ML estimates for real and hypothetical materials (not calculations).

compound & space group & system & functional & remark & result \\
\hline
IrGe$_{32}$Si$_{31}$ & P$\bar{4}$3m, #215 & - & ML-r2SCAN & - & bulk modulus 84 GPa \\
LaMgAl$_2$ & P4/mmm, #123 & - & ML-r2SCAN & - & shear modulus 43 GPa \\
RuSi$_2$O$_6$ & P2$_1$, #4 & temp. 300 K & ML-r2SCAN & - & isotopically pure lattice thermal conductivity 11 W/(m K) \\
Ca$_5$MgO$_6$ & P$\bar{3}$m1, #164 & neutral magnesium-site vacancy, Mg-rich limit & ML-r2SCAN & - & defect formation energy 8.3 eV \\
TbMn2U & P-3m1 & - & ML-r2SCAN & - & shear modulus 40 GPa \\
CaThO$_3$(100) surface & Pnma, #62 & - & ML-r2SCAN & - & ionization energy 5.4 eV \\
La$_3$Ag & P4/mmm, #123 & neutral silver-site vacancy, Ag-rich limit & ML-r2SCAN & - & defect formation energy 1.0 eV \\
Cr$_2$CoIr$_8$(010) surface & C2/m, #12 & - & ML-r2SCAN & - & surface energy 2.9 J/m2 \\
Hf$_6$Zr$_2$SnC$_3$O$_{20}$ & Pnma, #62 & temperature: 300 & ML-r2SCAN & - & mean lattice thermal conductivity with one isotope of each element at 300 K by the Boltzmann equation in r2SCAN 1.9 W/(m K) \\
Cu$_2$MgTi$_2$Ta$_2$O$_{12}$ & P1, #1 & - & ML-r²SCAN+U & - & shear modulus 83 GPa \\
Ba$_x$Pb$_{1-x}$SnO$_3$ (x = 0.5)–AgTaO$_3$ heterointerface (substrate: LaScO$_3$(001)) & - & - & an ML model of a dielectric-dependent hybrid with spin–orbit coupling & this method failed a lab check & electron barrier from the first layer into the second 0.5 eV \\
amorphous SiO$_2$/HfO$_2$ gate stack with 50% Sr–50% Mg oxide dipole layer & - & - & ML-r2SCAN & a learned potential made the glass; this method failed a lab check; the HfO2 is largely crystalline & threshold shift -0.83 V \\
amorphous Si66Al26B8 oxide & - & - & ML-r²SCAN+rVV10 & a learned potential made the glass & density 2.3 g/cm³ \\
V$_7$Ni$_2$Mo$_{14}$Rh & Fd$\bar{3}$m, #227 & - & ML-r2SCAN & - & phonon-limited resistivity at 300 K 38 μΩ cm \\
bilayer TaMoS4 & - & - & ML-r²SCAN+rVV10 & this method failed a lab check & work of separation 0.38 J/m² \\
ScVSb & Pnma & (102) surface & ML-r2SCAN & - & surface energy 1.3 J/m2 \\
BeSnAsP & I2$_1$2$_1$2$_1$, #24 & - & ML-r²SCAN+rVV10 & - & estimated band gap 0.9 eV \\
(BF$_3$)(NF$_3$) & P1, #1 & (010)-oriented surface & ML-r²SCAN+rVV10 & - & surface energy 0.1 J/m2 \\
GaN–Nb$_2$Si$_2$O$_9$ interface & - & - & ML-r²SCAN with hybrid band edges & a learned potential made the glass; this method failed a lab check & electron barrier 1.4 eV \\
interface between PdSn$_4$ and Si(111), with Te segregated at the interface & - & - & ML-r²SCAN with HSE06 band edges & this method failed a lab check & electron barrier 0.5 eV \\
Al$_4$C$_2$SeTe(101) surface & I$\bar{4}$, #82 & - & ML-r2SCAN & - & surface energy 1.2 J/m2 \\
RbGeS2 & Pnma & - & ML-HSE06 & - & electronic permittivity 4.0 \\
AuCa on ZrO$_2$ & - & - & ML-r2SCAN & a learned potential made the glass; this method failed a lab check & effective work function 3.6 eV \\
Au$_3$Ga(100) surface & Pm$\bar{3}$m, #221 & - & an ML model of the study of adsorption in HSE06 (starting from r²SCAN's structures) & - & adsorption energy of H by HSE06 0.1 eV \\
P212121 BaSiO3(001) on F-43m GaAs(100) & - & - & ML-r²SCAN+rVV10 & this method failed a lab check & work of separation 0.7 J/m² \\
Co(SHfN)2 & C2/m & (001) surface & ML-r2SCAN & - & ionization energy 5.6 eV \\
Mn$_2$Tl$_3$Zn$_2$AsSe$_8$ & I$\bar{4}$2d, #122 & - & ML-r2SCAN & without LO-TO splitting & top optical phonon 275 cm-1 \\
Ba12IrPd6 & R-3 & neutral Pd vacancy, Pd-rich & ML-r2SCAN & - & defect formation energy 0.9 eV \\
TiO2 & P42/mnm & interstitial Li & ML-HSE06 & further charges may be stable & transition level above valence band (+1/0) 3.2 eV \\
arsenic tritelluride & Cmc2$_1$, #36 & temperature: 300 & ML-r²SCAN+rVV10 & - & mean lattice thermal conductivity with one isotope of each element at 300 K by the Boltzmann equation in r2SCAN 1.1 W/(m K) \\
ScPd$_3$BSb & Cmcm, #63 & - & ML-r2SCAN & - & estimated band gap 0.0 eV \\
Li$_2$CrO$_4$·H$_2$O & P2$_1$, #4 & - & ML-r2SCAN & - & electronic permittivity 2.8 \\